Calculated results with some random noise added

crystal  system  method  migration energy along [0 0 1] [eV]
α-quartz GeO2  bromine hopping between interstitial positions, +1 charge state  approximate HSE06 hybrid DFT  0.86